- KNaY$_4$O$_2$F$_{10}$ in P1: ML-r2SCAN electron effective mass 0.65 m_e